ML estimates for real and hypothetical materials (not first-principles results)

We ran ML-r2SCAN+rVV10 shifted to the HSE06 gap on rhombohedral Ga₄AgAsS₅ in R3m, No. 160 and found that its n at 589 nm is 2.73.

When Hf3Ti3N2O9 in Immm is calculated with ML-r2SCAN shifted to the HSE06 gap, the n at 589 nm is 2.49.

We ran ML-r2SCAN shifted to the HSE06 gap on hexagonal Sr₂La₃Si₃O₁₂F in P6₃/m, No. 176 and found that its n at 589 nm is 1.78.

When cubic Na₃NbS₄ in I-43m, No. 217 is calculated with ML-r2SCAN shifted to the HSE06 gap, the n at 589 nm is 2.69.

When monoclinic CaSO₄ in C2/c, No. 15 is calculated with ML-r2SCAN+rVV10 shifted to the HSE06 gap, the n at 589 nm is 1.65.

When orthorhombic CaGe₄N₆ in Cmcm, No. 63 is calculated with ML-r2SCAN shifted to the HSE06 gap, the n at 589 nm is 2.25.

We ran ML-r2SCAN shifted to the HSE06 gap on monoclinic NaCr₃O₅ in C2/m, No. 12 and found that its n at 589 nm is 2.11.

When NdSF in P63/mmc is calculated with ML-r2SCAN+rVV10 shifted to the HSE06 gap, the n at 589 nm is 2.33.

When monoclinic SnCl₂ in Cc, No. 9 is calculated with ML-r2SCAN+rVV10 shifted to the HSE06 gap, the n at 589 nm is 2.23.

When trigonal AcAl₃PN₃ in P3₁21, No. 152 is calculated with ML-r2SCAN shifted to the HSE06 gap, the n at 589 nm is 2.61.

When monoclinic Pb₂OF₂ in C2/m, No. 12 is calculated with ML-r2SCAN+rVV10 shifted to the HSE06 gap, the n at 589 nm is 2.13.

When cubic Ca₃AsCl₃ in Pm-3m, No. 221 is calculated with ML-r2SCAN+rVV10 shifted to the HSE06 gap, the n at 589 nm is 2.18.